Q: What does ML-r²SCAN+rVV10, without spin-orbit coupling, averaged at 300 K, over all directions give for monoclinic GeOS (P2$_{1}$/c)?
A: The ⟨m$_{h}$*⟩ is 2.73 m₀.

Q: What does ML-G0W0 with spin-orbit coupling give for Sr6Sn2SeO7 (P-1)?
A: The estimated E$_{gap}$ is 2.99 eV.

Task: estimate the ML-r2SCAN result for amorphous Si57Al33B10 oxynitride with 52% N (remark: a learned potential made the glass).
Answer: static k value 7.46

Task: estimate the ML-r2SCAN result for orthorhombic YZr$_{3}$Al$_{15}$Ga$_{5}$Ru$_{24}$ (Immm).
Answer: G-modulus 105 GPa

Task: estimate the ML-r2SCAN result for the Ti host with Tc solute at T = 800 K.
Answer: Gibbs energy of GB segregation -0.44 eV

Q: What does ML-r²SCAN+rVV10 with HSE06 band edges give for a film of Cu$_{3}$Au(111) on Li$_{2}$SiO$_{3}$(100)?
A: The barrier height Φ$_{Bn}$ is 3.72 eV.

Task: estimate the ML-r2SCAN result for amorphous SiO2/HfO2 with an oxide layer of 50% Be and 50% Nb (remark: a learned potential made the glass; this method failed a lab check; the HfO2 is largely crystalline).
Answer: change in threshold voltage -0.029 V

Q: What does ML-HSE06 + spin-orbit coupling give for MgTe/Hg0.375Cd0.625Se0.5625Te0.4375 on CdTe(001) (remark: this method failed a lab check)?
A: The barrier height for electrons going from MgTe to Hg$_{0.375}$Cd$_{0.625}$Se$_{0.5625}$Te$_{0.4375}$ is -1.58 eV.

Q: What does ML-r²SCAN+rVV10 give for double-layer NiAl$_{2}$Se$_{4}$ (remark: this method failed a lab check)?
A: The reversible work of separation per unit interface area is 0.261 J/m2.

Q: What does ML-r2SCAN give for the (1 1 2) surface of tetragonal CrMnAs (chromium manganese arsenide) (P4/nmm)?
A: The surface energy σ is 0.93 J/m2.

Task: estimate the ML-r2SCAN result for amorphous iron-boron-phosphorus (53 at.% Fe, 11 at.% B and 36 at.% P) (remark: a learned potential made the glass).
Answer: mass density 6.05 g/cc

Task: estimate the ML-r2SCAN result for Os3Ir on amorphous HfSiO4 (remark: a learned potential made the glass; this method failed a lab check).
Answer: gate electrode EWF 4.79 eV

Task: estimate the ML-r²SCAN+rVV10 result for LuBi3Se6 (P21/m).
Answer: average electron effective mass 0.48 m₀

Q: What does ML-r²SCAN+U give for WMoO6 (P21)?
A: The G-modulus is 44.3 GPa.

Q: What does ML-r2SCAN give for trigonal PbMgZnF$_{6}$ (lead magnesium zinc fluoride) (P$\bar{3}$1c)?
A: The estimated E$_{gap}$ is 5.10 eV.

Task: estimate the ML-r²SCAN+rVV10 result for monoclinic SrNb$_{10}$In$_{7}$Co$_{7}$S$_{27}$ (P2$_{1}$/m).
Answer: formation energy from the elements -0.99 eV per atom